These calculated values have been blurred a little, so none is exact.

For Fd-3m LaRh2(110) on F-43m InAs(110) (remark: this method failed a lab check: a barrier's change between two metals on one substrate), the n-type barrier height expected from approximate r2SCAN+rVV10 with HSE06 band edges is -0.39 eV.
Based on approximate HSE06, the metastable (-2/-3) thermodynamic transition level below the conduction band edge for a pair made of substitutional F on the O site and substitutional Sr on the Hf site (F_{O}–Sr_{Hf}) in HfO₂ (Pca2₁) is estimated at about 0.8 eV.
If approximate HSE06 is used for a pair made of a substitutional Bi dopant and a substitutional Ge dopant (Bi_{Si}–Ge_{Si}) in Si-I, the resulting pair binding energy (positive if bound) for neutral pair from neutral constituents is -0.23 eV.
Next is interstitial Cl at the In₀.₂₅Ga₀.₇₅N/GaN(0001) interface (2.85×10¹⁴/cm²), where approximate HSE06 puts the E_rel of an interstitial in the In₀.₂₅Ga₀.₇₅N interior vs. the main interface site at 0.3 eV.
Here the metastable (+1/0) thermodynamic transition level above the valence band edge for C on N's site next to Zn on Ga's site in wurtzite GaN (P63mc) is given by approximate r2SCAN as 0.13 eV.
At the approximate r2SCAN level, the E_a for diffusion for V_{Ag}-mediated Nb_{Ag} diffusion in fcc Ag is about 2.1 eV.
The approximate HSE06 + spin-orbit coupling result for the ΔΦ_Bn of C substituting for Si on the film side of the interface between Si and amorphous Ti₀.₅₀Si₀.₅₀ (sample 4, site 1, coordinated by 1 Ti and 3 Si) is 0.0 eV.
Our approximate r2SCAN+rVV10 with HSE06 band edges estimate of the valence band offset of BiOCl with respect to BN for a bilayer with BN on top of BiOCl (remark: this method failed a lab check: barrier for holes) is -1.59 eV.
According to approximate r2SCAN with HSE06 band edges, the n-type barrier height for Si(100) contacted by Er₃Si₅, with Ir segregation (remark: this method failed its lab check; 4f levels left out) equals about 0.29 eV.
In the case of Cu₂CdGeS₄(110) (Pmn2₁) covered by MoGe₂(001) (Pnma) (remark: this method failed a lab check: a barrier's change between two metals on one substrate), the p-type barrier height from approximate r2SCAN+rVV10 with HSE06 band edges is about 0.75 eV.
Within the approximate HSE06 + spin-orbit coupling approximation, the E_seg (bulk → site) for P for Si in the film (site 1, with 3 Ti and 2 Si as neighbours) at a contact of amorphous Ti0.50Si0.50 on Si, sample 7 takes the value about -0.95 eV.
Q: What is the approximate PBE0 pair binding energy (positive if bound) for (S_{O}-V_{Si})× formed from S_{O}× + V_{Si}× for S on O's site next to a vacancy of Si in alpha-quartz SiO2 (P3221)? A: about 6.7 eV.
